Surrogate-model predictions

Within estimated r2SCAN+rVV10, a RuAl(111)/Ti₂O₃(0001) stack is found to have a work per unit area to separate the interface into two free surfaces of 3.16 J m⁻².
Within estimated r2SCAN+rVV10, R-3m As(0001) on Pm-3m PrB6(111) is found to have a work per unit area to separate the interface into two free surfaces of 0.55 J m⁻².